Estimated by a model fitted to DFT

molybdenum disulfide (0001) (R3m) covered by dicobalt silicide (101) (Pnma)
functional: ML-r2SCAN+rVV10
remark: this method failed a lab check: work of separation
work of separation: 1.66 J/m2

NaHoS2(0001) (R-3m) covered by scandium monotelluride (10-13) (P63/mmc)
functional: ML-r2SCAN+rVV10
remark: this method failed a lab check: work of separation
work of separation: 0.94 J/m2

barium hexafluorogermanate (10-10) (R-3m) covered by Mo3Ge(100) (Pm-3n)
functional: ML-r2SCAN+rVV10
remark: this method failed a lab check: work of separation
work of separation: 0.87 J/m2

Ca3BiN(110) (Pm-3m) covered by titanium monoselenide (10-10) (P63/mmc)
functional: ML-r2SCAN+rVV10
remark: this method failed a lab check: work of separation
work of separation: 0.7 J/m2

film of nickel(001) on lead(II) oxide (001)
functional: ML-r2SCAN+rVV10
remark: this method failed a lab check: a work of adhesion's change between two substrates
work of separation: 1.21 J/m2

Cmc21 Ca3Ti2O7(110) on I41/amd BaCu2O2(100)
functional: ML-r2SCAN+rVV10
work of separation: 1.3 J/m2

iridium triarsenide (100) (Im-3) covered by barium stannate (100) (Pm-3m)
functional: ML-r2SCAN+rVV10
work of separation: 1.54 J/m2

Ta2Se3(10-1) (P21/m) covered by vanadium(110) (Im-3m)
functional: ML-r2SCAN+rVV10
work of separation: 2.39 J/m2

film of thallium(0001) on strontium hafnate (001)
functional: ML-r2SCAN+rVV10
remark: this method failed a lab check: a work of adhesion's change between two substrates
work of separation: 0.62 J/m2

antimony telluride (0001) (R-3m) covered by Ti4O5(101) (I4/m)
functional: ML-r2SCAN+rVV10
remark: this method failed a lab check: work of separation
work of separation: 2.16 J/m2

nickel germanide (001) (Pnma) covered by molybdenum monocarbide (11-20) (P-6m2)
functional: ML-r2SCAN+rVV10
work of separation: 3.1 J/m2

potassium oxide (111) (Fm-3m) covered by bismuth triiodide (0001) (R-3)
functional: ML-r2SCAN+rVV10
work of separation: 0.36 J/m2

V3Sn(100) (Pm-3n) covered by indium(101) (I4/mmm)
functional: ML-r2SCAN+rVV10
work of separation: 2.17 J/m2

lithium orthoniobate (100) (I-43m) covered by silicon diselenide (010) (Ibam)
functional: ML-r2SCAN+rVV10
work of separation: 0.27 J/m2

I-4 ZnIn2Te4(100) on Pnnm RuAs2(101)
functional: ML-r2SCAN+rVV10
work of separation: 1.03 J/m2

Bi2In4S9(001) (P21/m) covered by hafnium digermanide (010) (Cmcm)
functional: ML-r2SCAN+rVV10
remark: this method failed a lab check: work of separation
work of separation: 1.75 J/m2